Formula, Space group, System, Functional, Remark, Result
UInMn2O6, "R3, No. 146", -, ML-hybrid DFT (HSE06), -, estimated band gap Eg 2.82 eV
NbAl2LiN4, "P2_1, No. 4", Al_i, ML-r²SCAN with HSE06 band edges, further charges may be stable, (+1/0) level relative to the valence band maximum 3.61 eV
Bi2O9S2, "P-1, No. 2", V_O, ML-r²SCAN with HSE06 band edges, further charges may be stable, (0/-1) level relative to the valence band maximum 4.13 eV
cupric molybdate, "P2/c, No. 13", -, ML-r²SCAN+U+rVV10, -, shear elastic modulus 54 GPa
Bi2BaO4, "Pnma, No. 62", "single Ba ↔ Bi site swap, charge: 0", ML-DFT (r2SCAN), -, swap energy ΔE_swap for two nearby atoms 1.20 eV
a-In30As6Te64, -, -, ML-r²SCAN+rVV10, a learned potential made the glass, formation energy -0.21 eV/atom
"GaPSb (62.5% Sb)/InAlAs (37.5% In) interface, coherently strained to (110)-oriented Cd0.625Mg0.375S", -, -, ML-HSE06 + SOC, this method failed a lab check, ΔEv (GaP0.375Sb0.625 relative to In0.375Al0.625As) 0.78 eV
Co39Fe29B18Ag14 metallic glass, -, -, ML-DFT (r2SCAN), a learned potential made the glass, formation energy 0.15 eV/atom
La2KSbO6, "P2_1/c, No. 14", -, ML-hybrid DFT (HSE06), -, high-frequency dielectric constant ε∞ 3.57
ThAg2As2, "P-3m1, No. 164", (0001) face, ML-r²SCAN+rVV10, -, valence band maximum below the vacuum level 4.45 eV
SbBO4, I41/amd, -, ML-DFT (r2SCAN), -, average linear thermal expansivity at T = 300 K 4.6 ppm/K
TiSiTe3, "P-1, No. 2", -, ML-DFT (r2SCAN), -, Drude plasma frequency 1.01 eV
Mn2CaP2, "P-3m1, No. 164", (10-11) face, ML-DFT (r2SCAN), -, valence band maximum below the vacuum level 3.75 eV
Ni8Ta5, "R-3m, No. 166", (0001) face, ML-DFT (r2SCAN), -, vacuum work function 4.31 eV
W(110)/A-type sesquioxide-type La2O3(0001) interface, -, -, ML-r²SCAN+rVV10, this method failed a lab check, work of separation 1.62 J/m²
UTeO6, "I-43m, No. 217", -, ML-r²SCAN+U, -, formation energy per atom -2.08 eV/atom